trigonal SrYAsSe (P3<sub>1</sub>21), Li on the Sr site (Li<sub>Sr</sub>), in the growth that favours it most by ML-r²SCAN+rVV10 with HSE06 band edges (remark: further charges may be stable) -> formation energy with Fermi level in mid gap 0.91 eV
TlYHgTe3 (Cmcm), Y on Hg's site, in the growth that favours it most by ML-r²SCAN+rVV10 with HSE06 band edges (remark: further charges may be stable) -> formation energy with Fermi level in mid gap 1.30 eV